Machine-learned estimates follow: all values approximate what the named method would give, and none is a calculation or measurement. Some random noise has been added.

If ML-estimated HSE06 is used for the vacancy-dopant cluster S2Te2V in Ge, the resulting overall cluster binding energy (all species neutral, positive when more stable than the fully separated parts) is about 9.0 eV.
Going by ML-estimated r2SCAN+rVV10, the work of separation (relaxed, with the impurity staying on whichever surface gives the lower energy) for TiN(001) on MgTiO3(10-14) (ilmenite structure) with 1.1e15 atoms/cm² of H where the two meet (remark: this method failed a lab check: a work of adhesion's change between two substrates) should be 0.8 J/m2.
Going by ML-estimated HSE06, the neutral complex binding energy for a defect pair in bulk 2H-MoS2 with Ca on the Mo sublattice next to the Zn_i defect should be 2.04 eV.
Property: binding energy (neutral pair relative to its separate neutral parts, positive if bound); system: the first-neighbour pair formed by the Ru_i defect and substitutional Ca on the Be site in BeO (P63mc); ML-estimated HSE06 value: 1.07 eV.
The ML-estimated HSE06 value of the pair binding energy (energy of the isolated neutral defects minus that of the neutral pair) for a defect pair in silicon with an extra W atom between lattice sites next to Au at a site normally held by Si is about 1.3 eV.
ML-estimated r2SCAN relaxed adhesion energy (work per area to split the interface, minimized over which surface keeps the impurity) for Au(001) on Ru-ended RuSi(111) (caesium chloride structure) with a sheet density of 3.4e14 O atoms per cm² between them (remark: not checked against measurements): about 1.4 J/m².
The ML-estimated HSE06 result for the neutral-pair binding energy (positive when the pair is more stable than its separate neutral parts) of As at a site normally held by W directly beside an interstitial Hf atom in bulk 2H-WSe2 is 2.8 eV.
Within ML-estimated HSE06, the neutral-pair binding energy for a pair of adjacent defects in HfZrO4 (Pc) comprising an extra Pd atom between lattice sites and substitutional Si on the Zr site comes to 3.0 eV.
Note on the complex formed when the Co_i defect joins a vacancy whose nearest neighbours include four C in germanium: interstitial trapping energy (energy before capture minus energy after, neutral charge states throughout) with ML-estimated HSE06 is 1.85 eV.
Our ML-estimated r2SCAN estimate of the relaxed separation energy per unit area for the K(110)/calcium hexaboride-type YB6(111) junction incorporating C impurities at 6.2e14 cm⁻² (remark: not checked against measurements) is 0.49 J/m².
For Be on the Si sublattice at the plane of contact between Ca (fcc) and Si(111) (remark: an idealized interface), we find the ML-estimated r2SCAN dopant segregation energy (best interface site relative to the semiconductor interior, negative if the interface is preferred) to be about -1.3 eV.
ML-estimated HSE06 | the nearest-neighbour pair of an interstitial vanadium atom and interstitial Pt in ZrO2 (P21/c) (remark: all defects neutral) | binding energy | about 0.1 eV
ML-estimated HSE06 puts the neutral complex binding energy for interstitial B immediately neighbouring an extra Zn atom between lattice sites in SiGe at 1.96 eV.
What does ML-estimated r2SCAN+rVV10 give for the work of separation after relaxation of Al(001) on MgO(001) (rock salt structure) with C at an areal density of 2.5 nm^-2 between them (remark: this method failed a lab check: a work of adhesion's change between two substrates)? 0.90 J/m².
System: an extra Al atom between lattice sites located at the Si(111)/ScSi (CrB type) boundary (remark: an idealized interface); functional: ML-estimated r2SCAN; interfacial segregation energy (energy at the preferred interface site, taking the semiconductor interior as zero): -1.3 eV.
